Machine-learning estimates, not calculations

With estimated HSE06, we obtain for the C_i defect as a nearest neighbour of substitutional Nb on the Si site in silicon (remark: shallow levels aren't counted) a transition level for +1/0 relative to the VBM of 0.46 eV. With surrogate HSE06, we obtain for the Cu_Hf-Zr_Hf pair in m-HfO2 (remark: shallow levels aren't counted) a ε(-2/-3) above the valence band maximum of 3.11 eV. Calculations on a vacancy of Hf next to a vacancy of O in hafnon, HfSiO4 with ML-estimated HSE06 (remark: shallow levels aren't counted) yield a ε(-2/-4) − E_V of 4.93 eV. With ML-HSE06, we obtain for Zn on Hf's site next to a vacancy of Zr in HfZrO4 [Pc] (an ordered alloy) a complex binding energy, Zn_Hf(-2) + v_Zr(-1) → Zn_Hf–v_Zr(-3) of 0.35 eV. Calculations on migration of interstitial silver in GaN [P63mc] (wurtzite, charge +1) with ML-estimated HSE06 yield an energy barrier for diffusion (excluding formation) of 0.68 eV. Calculations on Ga on Al's site next to interstitial N in θ-Al2O3 with ML-HSE06 (remark: shallow levels aren't counted) yield a (0/-1) level measured from the valence band maximum of 3 eV. Calculations on interstitially diffusing Re in charge state +2 in Ga2O3 [C2/m] (β-phase) with ML-predicted HSE06 yield a diffusion barrier of 1.39 eV. Calculations on the Pd_Ge substitutional defect paired with substitutional Zn on the Si site at nearest-neighbour distance in SiGe, ordered as zinc blende (the real alloy is random) with estimated HSE06 (remark: shallow levels aren't counted) yield a ε(0/-1) referenced to the valence band edge of 0.31 eV. Calculations on the nearest-neighbour pair of the Re_C substitutional defect and an interstitial Si atom in 4H-SiC with ML-predicted HSE06 yield a reaction energy gain for Re_C(+3) + Si_i(+2) → Re_C–Si_i(+5) of -1.92 eV. Calculations on Ag at a site normally held by Si next to Sn occupying one Zr site in zircon (ZrSiO4) with ML-predicted HSE06 (remark: shallow levels aren't counted) yield a E_C − ε(-2/-3) of 3.64 eV. Calculations on Ga occupying one B site next to one C atom in place of a host B atom in cubic BN with ML-predicted HSE06 yield a pair binding energy (C_B(-1) + Ga_B(0) → C_B–Ga_B(-1)) of 0.69 eV. Calculations on La on Al's site next to interstitial O in wurtzite AlN [P63mc] with surrogate HSE06 yield a fixed-charge binding energy for La_Al(+1) + O_i(0) → La_Al–O_i(+1) of 0.84 eV. With surrogate r2SCAN, we obtain for Pd(i) in charge state +3 in ZnS [F-43m] (zinc-blende) a migration enthalpy of 0.8 eV. With ML-HSE06, we obtain for substitutional Nb on the Si sublattice beside a C atom occupying a Si site in beta-Si3N4 (remark: shallow levels aren't counted) a transition level above valence band (-2/-3) of 4.84 eV. With estimated r2SCAN, we obtain for Zn(Zr) diffusing via V(Zr) in ZrN (rock-salt) a migration enthalpy of 3.42 eV. Calculations on the Bi_C-O_C pair in diamond (C) with estimated HSE06 yield a binding energy with the Fermi level at mid-gap of 4.11 eV. Calculations on Si in interstitial configuration in the +4 charge state in LiTaO3 (rhombohedral) with surrogate HSE06 yield a migration barrier of 2.5 eV. Calculations on F on P's site next to Sn on In's site in zinc-blende InP [F-43m] with ML-predicted HSE06 yield a fixed-charge binding energy (q = +1) of 0.72 eV. With estimated HSE06, we obtain for the Mg_B-K_i pair in zinc-blende BAs a binding energy evaluated at the conduction band's bottom of 0.79 eV. With ML-HSE06, we obtain for interstitial N next to a single Co interstitial in tungstenite (WS2) [P63/mmc] a binding energy for Co_i(+1) + N_i(-1) → Co_i–N_i(0) of 1.18 eV. Calculations on P on Ge's site next to interstitial N in diamond-cubic Ge [Fd-3m] with ML-estimated HSE06 yield a neutral complex dissociation energy of 1.12 eV. Calculations on substitutional scandium on the lanthanum sublattice next to a hydrogen interstitial in hexagonal La2O3 with ML-HSE06 yield an equilibrium binding energy at mid-gap of 0.43 eV. With ML-estimated HSE06, we obtain for the nearest-neighbour pair of a single Ge atom replacing Si and Y substituting for Si in quartz (SiO2) [P3221] an equilibrium binding energy at the valence band's top of 0.28 eV. With ML-estimated r2SCAN, we obtain for interstitial W diffusion in YOF [R-3m] (rhombohedral, charge +2) a migration barrier of 1.76 eV. Calculations on Al at a site normally held by Cu directly beside one Sn atom in place of a host Cu atom in cuprite Cu2O with estimated HSE06 yield a binding energy (positive if they attract) (Al_Cu(0) + Sn_Cu(+1) → Al_Cu–Sn_Cu(+1)) of 0.3 eV. With estimated r2SCAN, we obtain for Al_N + V_N complex in TiN (rock-salt) a diffusion barrier of 3.82 eV. With ML-estimated HSE06, we obtain for the Cr_i defect next to interstitial Ni in zinc-blende GaP a charge-neutral pair binding energy of 0.47 eV. Calculations on the +1 state of Mn interstitial in Si2N2O [Cmc21] (orthorhombic) with estimated HSE06 yield a migration barrier of 0.34 eV. Calculations on interstitial H beside substitutional Zr on the Zn sublattice in zinc-blende ZnSe with estimated HSE06 yield a binding energy (positive if they attract) (between neutral defects) of 1.65 eV. Calculations on the S_Se-V_W pair in 2H-WSe2 with ML-HSE06 yield a complex binding energy for total charge -1 of 0.35 eV. With surrogate HSE06, we obtain for Nb on Zr's site next to interstitial Cr in m-ZrO2 a binding energy (positive if they attract) (Nb_Zr(-1) + Cr_i(0) → Nb_Zr–Cr_i(-1)) of 0.54 eV. With ML-predicted HSE06, we obtain for a complex of a La atom occupying an In site and a Zr_Zn substitution in crystalline InGaZnO4, with Ga and Zn ordered in rows a neutral-state association energy of 0.13 eV.